CrMn2N3 in Cmcm, orthorhombic by ML-r²SCAN -> resistivity times mean free path along best axis 20.0 ×10⁻¹⁶ Ω m²
In2Cu2Mg3 in Cmmm, orthorhombic by ML-r²SCAN -> resistivity times mean free path along best axis 9.3 ×10⁻¹⁶ Ω m²
Cr3IrB3 in Cmcm by ML-r²SCAN -> resistivity times mean free path along best axis 19.5 ×10⁻¹⁶ Ω m²
Ce3YCr2Fe10Sn in P-4m2 by ML-r²SCAN -> resistivity times mean free path along best axis 22.2 ×10⁻¹⁶ Ω m²
Bi4ZnCo3La2 in P-4m2, tetragonal by ML-r²SCAN -> resistivity times mean free path along best axis 26.6 ×10⁻¹⁶ Ω m²
GaCuNiCa in R3m, rhombohedral by ML-r²SCAN -> resistivity times mean free path along best axis 8.0 ×10⁻¹⁶ Ω m²
LaRh3Mg4 in P4/mmm by ML-r²SCAN -> resistivity times mean free path along best axis 17.7 ×10⁻¹⁶ Ω m²
Mo3ScC4 in Cmmm by ML-r²SCAN -> resistivity times mean free path along best axis 9.7 ×10⁻¹⁶ Ω m²
LiTiCrGa4ReO5 in Cmcm by ML-r²SCAN -> resistivity times mean free path along best axis 19.6 ×10⁻¹⁶ Ω m²
Sn7Au3 in P31m by ML-r²SCAN -> resistivity times mean free path along best axis 16.5 ×10⁻¹⁶ Ω m²
CrZr8Te6As in P321, trigonal by ML-r²SCAN -> resistivity times mean free path along best axis 30.2 ×10⁻¹⁶ Ω m²
Ti10Co3B10Pd2 in Imm2, orthorhombic by ML-r²SCAN -> resistivity times mean free path along best axis 16.5 ×10⁻¹⁶ Ω m²
AlMg3B6O in R3m, rhombohedral by ML-r²SCAN -> resistivity times mean free path along best axis 14.1 ×10⁻¹⁶ Ω m²
ZrAu2Fe9 in R-3m by ML-r²SCAN -> resistivity times mean free path along best axis 14.7 ×10⁻¹⁶ Ω m²
SnV5 in C2/m, monoclinic by ML-r²SCAN -> resistivity times mean free path along best axis 14.8 ×10⁻¹⁶ Ω m²
GaMoY2 in P2_1/m, monoclinic by ML-r²SCAN -> resistivity times mean free path along best axis 18.1 ×10⁻¹⁶ Ω m²
Ba2Rh3AuHg4 in Cmc21 by ML-r²SCAN -> resistivity times mean free path along best axis 24.6 ×10⁻¹⁶ Ω m²
MgNi8Co4 in C2/m, monoclinic by ML-r²SCAN -> resistivity times mean free path along best axis 8.0 ×10⁻¹⁶ Ω m²
HfFeSi3 in P-6m2 by ML-r²SCAN -> resistivity times mean free path along best axis 18.4 ×10⁻¹⁶ Ω m²
Sc2Ag15Al2 in P4122 by ML-r²SCAN -> resistivity times mean free path along best axis 15.8 ×10⁻¹⁶ Ω m²
Mg3ZnCu3Ge2Au in R3m, rhombohedral by ML-r²SCAN -> resistivity times mean free path along best axis 11.6 ×10⁻¹⁶ Ω m²
Ga2AgNb in P4/mmm, tetragonal by ML-r²SCAN -> resistivity times mean free path along best axis 15.7 ×10⁻¹⁶ Ω m²
Sn2CuCa2 in C2/m, monoclinic by ML-r²SCAN -> resistivity times mean free path along best axis 19.9 ×10⁻¹⁶ Ω m²
CaNiAgO4 in Imma, orthorhombic by ML-r2SCAN+U -> resistivity times mean free path along best axis 46.8 ×10⁻¹⁶ Ω m²
In3Cu2CoHf3 in P-62m, hexagonal by ML-r²SCAN -> resistivity times mean free path along best axis 14.2 ×10⁻¹⁶ Ω m²
Fe2ZnAl12Na in Fmm2, orthorhombic by ML-r²SCAN -> resistivity times mean free path along best axis 18.8 ×10⁻¹⁶ Ω m²
Th3MgSc5Pt8 in Cm by ML-r²SCAN -> resistivity times mean free path along best axis 18.1 ×10⁻¹⁶ Ω m²
Pd6Fe12In2Zr17 in Cmc2_1, orthorhombic by ML-r²SCAN -> resistivity times mean free path along best axis 17.4 ×10⁻¹⁶ Ω m²
Bi2RhPt4 in P2_1/m, monoclinic by ML-r²SCAN -> resistivity times mean free path along best axis 14.0 ×10⁻¹⁶ Ω m²
PtAu6Sb in I4/mmm, tetragonal by ML-r²SCAN -> resistivity times mean free path along best axis 13.2 ×10⁻¹⁶ Ω m²
Ni5Cu2 in C2/c by ML-r²SCAN -> resistivity times mean free path along best axis 8.1 ×10⁻¹⁶ Ω m²
Ni3PdNb2 in Pmc2_1, orthorhombic by ML-r²SCAN -> resistivity times mean free path along best axis 9.6 ×10⁻¹⁶ Ω m²